These calculated values have been blurred a little, so none is exact

Task: estimate the approximate HSE06 result for a single Sc atom replacing Hf directly beside H at an interstitial site in monoclinic HfO2.
Answer: transition level above valence band (0/-2) 4.38 eV

Task: estimate the approximate HSE06 result for the 1NN complex of La occupying one Al site with F at a site normally held by O in α-Al2O3.
Answer: neutral complex dissociation energy 1.3 eV

Task: estimate the approximate HSE06 result for a N_O substitution paired with yttrium at a zirconium site in HfZrO4 (space group Pc) (an ordered alloy).
Answer: neutral-state association energy 1.38 eV

Q: What does approximate r2SCAN give for Ge migration by the vacancy mechanism in SiC (space group P63mc) (4H, on Si's site, paired with a vacancy of Si, charge -2, unpaired electrons: 2)?
A: The diffusion barrier (within the (0 0 1) plane) is 3.17 eV.